Estimated by a model fitted to DFT

## P63/mmc TaS2(0001) on Cmce Ga(100)
ML-predicted r²SCAN+rVV10 results
W_sep: 0.84 J/m2

## BaS(100) (Fm-3m) deposited on Ca3BiN(100) (Pm-3m)
ML-predicted r²SCAN+rVV10 results
W_sep: 0.7 J/m2

## BeF2(10-11) (P3121) deposited on PbBr2(100) (Pnma)
ML-predicted r²SCAN+rVV10 results
W_sep: 0.34 J/m2

## Nb(100) (Im-3m) deposited on Th(100) (Fm-3m)
ML-predicted r²SCAN+rVV10 results
W_sep: 2.82 J/m2

## LiH(100) (Fm-3m) deposited on Ga2AsP(001) (P-4m2) [zincblende (100)]
ML-predicted r²SCAN+rVV10 results
W_sep: 0.66 J/m2

## Fe3Al(100) (Fm-3m) deposited on TaO2(100) (P42/mnm)
ML-predicted r²SCAN+rVV10 results
W_sep: 2.05 J/m2

## BiVO4(010) (Pbcn) deposited on Ba2ZrO4(110) (I4/mmm)
ML-predicted r²SCAN+rVV10 results
W_sep: 1.23 J/m2

## Fddd TiSi2(010) on Fm-3m Al(110)
ML-predicted r²SCAN+rVV10 results
W_sep: 2.37 J/m2

## Ta5N6(0001) (P63/mcm) deposited on Co(100) (Fm-3m)
ML-predicted r²SCAN+rVV10 results
W_sep: 2.78 J/m2

## Pnma Co2Si(101) on Cmcm TiSi2(001)
ML-predicted r²SCAN+rVV10 results
W_sep: 4.31 J/m2

## ZrPtGe(100) (Pnma) deposited on Co2MnGa(110) (Fm-3m)
ML-predicted r²SCAN+rVV10 results
W_sep: 3.76 J/m2

## CaAg(001) (Cmcm) deposited on ScAs(100) (Fm-3m)
ML-predicted r²SCAN+rVV10 results
W_sep: 1.31 J/m2

## ZrSiS(001) (P4/nmm) deposited on SrCl2(111) (Fm-3m)
ML-predicted r²SCAN+rVV10 results
remark: this method failed a lab check: work of separation
W_sep: 0.2 J/m2

## Pb(111) on TaC(001) (rock salt structure)
ML-predicted r²SCAN+rVV10 results
remark: this method has passed no lab check, and failed one on pairs that react
W_sep: 1.01 J/m2

## SiGe(110) (F-43m) deposited on CaTiO3(001) (Pnma)
ML-predicted r²SCAN+rVV10 results
W_sep: 1.78 J/m2

## Pm-3m Ti3InN(100) on Fd-3m LiZn(100)
ML-predicted r²SCAN+rVV10 results
W_sep: 3.01 J/m2

## Pa(110) (I4/mmm) deposited on LaOS(110) (Cmce)
ML-predicted r²SCAN+rVV10 results
remark: this method failed a lab check: work of separation
W_sep: 3.32 J/m2

## HfRu(110) (Pm-3m) deposited on BaTiO3(010) (Amm2)
ML-predicted r²SCAN+rVV10 results
remark: this method failed a lab check: work of separation
W_sep: 2.26 J/m2

## B6P(10-11) (R-3m) deposited on Ge3N4(10-10) (P31c)
ML-predicted r²SCAN+rVV10 results
W_sep: 2.78 J/m2

## Ag(001)/Ta2Si(112) (CuAl2 type)
ML-predicted r²SCAN+rVV10 results
remark: this method has passed no lab check, and failed one on pairs that react
W_sep: 2.64 J/m2

## Mo(110) (Im-3m) deposited on ZnSnP2(110) (I-42d)
ML-predicted r²SCAN+rVV10 results
remark: this method failed a lab check: work of separation
W_sep: 3.04 J/m2

## VFeSb(110) (F-43m) deposited on InGaP2(100) (P-4m2) [zincblende (110)]
ML-predicted r²SCAN+rVV10 results
W_sep: 2.71 J/m2

## CoAl(110) (Pm-3m) deposited on Ca2Ge(001) (Pnma)
ML-predicted r²SCAN+rVV10 results
remark: this method failed a lab check: work of separation
W_sep: 1.72 J/m2

## SiGe(110) (F-43m) deposited on K2O(110) (Fm-3m)
ML-predicted r²SCAN+rVV10 results
W_sep: 1.49 J/m2

## CoAl(110)/Ta-terminated Ta2N(0001) (ε-Fe2N type)
ML-predicted r²SCAN+rVV10 results
remark: this method has passed no lab check, and failed one on pairs that react
W_sep: 5.04 J/m2

## YMg(111) (Pm-3m) deposited on TaTe2(20-1) (C2/m)
ML-predicted r²SCAN+rVV10 results
W_sep: 1.68 J/m2

## Cr(100) (Im-3m) deposited on Sr(10-11) (P63/mmc)
ML-predicted r²SCAN+rVV10 results
W_sep: 1.43 J/m2

## NdCd(111) (Pm-3m) deposited on Dy(0001) (P63/mmc)
ML-predicted r²SCAN+rVV10 results
W_sep: 2.09 J/m2

## V2O5(001) (P21/m) deposited on Ga2O3(01-12) (R-3c)
ML-predicted r²SCAN+rVV10 results
W_sep: 0.23 J/m2

## Fm-3m TbAs(100) on P-421c Pd4Se(110)
ML-predicted r²SCAN+rVV10 results
W_sep: 2.4 J/m2

## SrPd2(110) (Fd-3m) deposited on GaAs(100) (F-43m)
ML-predicted r²SCAN+rVV10 results
remark: this method failed a lab check: work of separation
W_sep: 2.22 J/m2

## Ca(100) (Fm-3m) deposited on ZnS(0001)A (P63mc) [4H polytype]
ML-predicted r²SCAN+rVV10 results
remark: this method failed a lab check: work of separation
W_sep: 1.83 J/m2